{"formula": "Ru (0001)/molybdenum disilicide-type WSi2 (110) interface", "xc": "ML-r²SCAN+rVV10", "remark": "this method failed a lab check", "work of separation [J/m²]": 5.2}
{"formula": "Mg (0001)/zabuyelite-type Li2CO3 (001) interface", "xc": "ML-r²SCAN+rVV10", "remark": "this method failed a lab check", "work of separation [J/m²]": 0.2}
{"formula": "Cu3Au(111) on MoO2(100) (tugarinovite structure)", "xc": "ML-r²SCAN+rVV10", "remark": "this method failed a lab check", "work of separation [J/m²]": 1.3}
{"formula": "Ir (111)/CrB-type VB (101) interface", "xc": "ML-r²SCAN+rVV10", "remark": "this method failed a lab check", "work of separation [J/m²]": 5.0}
{"formula": "Fe (110)/molybdenum disilicide-type WSi2 (001) interface", "xc": "ML-r²SCAN+rVV10", "remark": "this method failed a lab check", "work of separation [J/m²]": 4.3}
{"formula": "Zr (0001)/rock salt-type ZrC (001) interface", "xc": "ML-r²SCAN+rVV10", "remark": "this method failed a lab check", "work of separation [J/m²]": 3.2}
{"formula": "Pd (001)/TiO2 (110) (brookite type) interface", "xc": "ML-r²SCAN+rVV10", "remark": "this method failed a lab check", "work of separation [J/m²]": 1.1}
{"formula": "Sc(0001) on TaN-ended Ta2N(−12−11) (ε-Fe2N structure)", "xc": "ML-r²SCAN+rVV10", "remark": "this method failed a lab check", "work of separation [J/m²]": 3.8}